Cr3S5Tl (space group #12) by ML-DFT-r2SCAN -> ΔE_f -0.97 eV atom⁻¹